Machine-learning estimates, not calculations

monoclinic HfO2, first-neighbour pair formed by Be on the Hf sublattice and the Sn_Hf substitutional defect
functional: surrogate HSE06
remark: shallow levels aren't counted
position of the +1/0 level above the VBM: 0.73 eV

α-Al2O3 (R-3c), 1NN complex of the Mg_Al substitutional defect with substitutional Li on the Al site
functional: estimated HSE06
remark: shallow levels aren't counted
transition level above valence band (-2/-3): 2.32 eV

4H-CSi, sodium at an interstitial site paired with vanadium replacing silicon
functional: surrogate HSE06 hybrid DFT
remark: shallow levels aren't counted
(+1/0) level relative to the valence band maximum: 1.43 eV

HfZrO4 (Pc), calcium at a zirconium site paired with interstitial cobalt, an ordered alloy
functional: ML-estimated HSE06
remark: shallow levels aren't counted
energy of the 0/-1 transition above the valence band top: 3.13 eV

CuAu-type InGaAs2, complex of Sc at a site normally held by In and the V_In defect at nearest-neighbour separation, an ordered alloy
functional: estimated HSE06
remark: shallow levels aren't counted
transition level for -1/-2 relative to the VBM: 0.46 eV

α-quartz SiO2, complex of a Hf atom occupying a Si site and interstitial C
functional: surrogate HSE06
remark: shallow levels aren't counted
(+1/0) level measured from the valence band maximum: 3.35 eV

diamond-cubic Ge (Fd-3m), F on Ge's site next to P on Ge's site
functional: estimated HSE06
remark: shallow levels aren't counted
transition level above valence band (+2/+1): 0.19 eV

zinc-blende InP, Cl on the P sublattice as a nearest neighbour of substitutional Y on the In site
functional: ML-estimated HSE06
remark: shallow levels aren't counted
ε(+2/+1) above the valence band maximum: 1.08 eV

rutile SnO2, I on O's site next to interstitial F
functional: estimated HSE06
remark: shallow levels aren't counted
transition level above valence band (+2/0): 0.99 eV

InGaZnO4 (P2/m), nearest-neighbour pair of substitutional Cd on the In site and the H_i defect, an ordered alloy
functional: estimated HSE06
remark: shallow levels aren't counted
thermodynamic +1/0 level above the valence band: 0.17 eV

zinc-blende ZnS, In on Zn's site next to O on S's site
functional: surrogate HSE06
remark: shallow levels aren't counted
thermodynamic 0/-1 level above the valence band: 3.16 eV

hafnon, HfSiO4, tin in place of one hafnium atom beside silicon substituting for oxygen
functional: ML-HSE06
remark: shallow levels aren't counted
energy of the +6/+4 transition above the valence band top: 1.25 eV

cubic GaAs, nearest-neighbour configuration of the Ga vacancy and As on the Ga sublattice
functional: ML-predicted HSE06
remark: shallow levels aren't counted
position of the -1/-2 level above the VBM: 1.19 eV

baddeleyite (zirconium oxide), complex of Re incorporated on the Zr sublattice and vanadium in an interstitial position
functional: surrogate DFT-HSE06
remark: shallow levels aren't counted
(+2/+1) charge transition level above the VBM: 3.37 eV

rock-salt MgO, nearest-neighbour configuration of Se on the O sublattice and one As atom in place of a host Mg atom
functional: ML-HSE06
remark: shallow levels aren't counted
+2/+1 charge-state transition energy above the VBM: 2.53 eV

rutile (TiO2), substitutional Te on the O site in the first coordination shell of substitutional Y on the Ti site
functional: ML-estimated HSE06
remark: shallow levels aren't counted
+3/+1 level relative to the VBM: 1.11 eV

β-Si3N4, S at a N site paired with Si replacing a N atom
functional: estimated HSE06
remark: shallow levels aren't counted
transition level above valence band (0/-2): 4.8 eV

bulk 2H-MoS2, one Se atom in place of a host S atom immediately neighbouring the Al-on-Mo substitution
functional: ML-estimated HSE06
remark: shallow levels aren't counted
transition level above valence band (-1/-2): 0.56 eV

wurtzite GaN (P63mc), La_Ga-Cl_i pair
functional: ML-estimated HSE06
remark: shallow levels aren't counted
transition level above valence band (0/-1): 2.5 eV

bulk hexagonal BN, complex of Mg at a B site and a C_i interstitial
functional: estimated HSE06
remark: shallow levels aren't counted
location of ε(-2/-3) above the valence band edge: 5.09 eV

zinc-blende SiGe, complex of a Ru_Si substitution and a Sb_Si substitution, an ordered alloy
functional: estimated HSE06
remark: shallow levels aren't counted
thermodynamic +1/0 level above the valence band: 0.67 eV

zircon (ZrSiO4), Zn on Si's site next to Zn on Si's site
functional: estimated HSE06
remark: shallow levels aren't counted
transition level above valence band (-1/-2): 1.69 eV

orthorhombic Si2N2O, Ga occupying one Si site in the first coordination shell of the Ti_Si substitutional defect
functional: ML-predicted HSE06
remark: shallow levels aren't counted
transition level above valence band (+1/0): 0.07 eV

2H-WS2 (P63/mmc), Nb_W-Ta_W complex
functional: estimated HSE06
remark: shallow levels aren't counted
-1/-2 charge-state transition energy above the VBM: 0.38 eV

zinc-blende GaP, empty Ga lattice site next to a single Co interstitial
functional: ML-estimated HSE06
remark: shallow levels aren't counted
+1/0 thermodynamic level (from VBM): 0.01 eV

rutile GeO2, Ga_O-F_i complex
functional: surrogate HSE06
remark: shallow levels aren't counted
0/-1 charge-state transition energy above the VBM: 2.86 eV

wurtzite AlN, Na on Al's site next to Zn on Al's site
functional: ML-predicted HSE06
remark: shallow levels aren't counted
thermodynamic 0/-1 level above the valence band: 1.03 eV

bixbyite Y2O3, Cl_O-Sr_Y pair
functional: ML-estimated HSE06
remark: shallow levels aren't counted
thermodynamic -1/-2 level above the valence band: 5.63 eV

C (Fd-3m), O substituting for C in the first coordination shell of a single F interstitial
functional: estimated HSE06
remark: shallow levels aren't counted
thermodynamic charge transition level (0/-1) from the valence band: 3.66 eV

beta-Ga2O3, P_Ga-Mn_i pair
functional: ML-HSE06
remark: shallow levels aren't counted
+2/+1 thermodynamic level (from VBM): 3.07 eV

CaF2 (Fm-3m), S_F-Sn_Ca complex
functional: ML-estimated HSE06
remark: shallow levels aren't counted
thermodynamic +1/-1 level above the valence band: 6.22 eV

bixbyite In2O3, complex of the S_O substitutional defect and a single Ta atom replacing In at nearest-neighbour separation
functional: ML-HSE06
remark: shallow levels aren't counted
+8/+4 level relative to the VBM: 0.35 eV